ML estimates:

- La in Ag at 400 K: ML-DFT-r2SCAN GB segregation free energy -1.00 eV
- Cu(Sc) alloy at 550 K: ML-DFT-r2SCAN GB segregation free energy -0.83 eV
- Cu(O) alloy at 700 K: ML-DFT-r2SCAN GB segregation free energy -0.82 eV
- Co(Si) alloy at 850 K: ML-DFT-r2SCAN GB segregation free energy -0.28 eV
- Tc in Ru at 450 K: ML-DFT-r2SCAN GB segregation free energy -0.09 eV
- Cu(N) alloy at 400 K: ML-DFT-r2SCAN GB segregation free energy -0.68 eV
- Au(Br) alloy at 500 K: ML-DFT-r2SCAN GB segregation free energy -0.59 eV
- Re in Cu at 500 K: ML-DFT-r2SCAN GB segregation free energy -0.26 eV